At the ML-r2SCAN meta-GGA level, Li2ZnTiO4 (Pmn21, orthorhombic) shows a mh* along c of 4.7 m_e.